Estimated by a model fitted to DFT

monoclinic HfO2 in P21/c, nearest-neighbour pair of Na at an interstitial site and a single O interstitial by ML-HSE06 (remark: shallow levels aren't counted) → E(+2/+1) − E_VBM 0.6 eV